Machine-learning estimates, not calculations

α-quartz SiO$_2$, diffusion of interstitial iron, triply positive by estimated r²SCAN → migration barrier 0.25 eV
α-Al2O3 (R-3c), interstitial F next to interstitial Li by ML-estimated HSE06 → E$_{bind}$ for F$_{i}^{•}$ + Li$_{i}^{•}$ -> (F$_{i}$–Li$_{i}$)$^{••}$ (> 0 is attractive) -0.02 eV